Surrogate-model predictions

| compound | functional | remark | interfacial work of separation [J m⁻²] |
|---|---|---|---|
| rhombohedral CuGaO2(01-12) on top of orthorhombic LaYO3(100) | estimated r²SCAN+rVV10 | - | 1.6 |
| cubic TbHg(111) on top of TiO2(101) (P42/mnm) | estimated r²SCAN+rVV10 | this method failed a lab check: work of separation | 2.9 |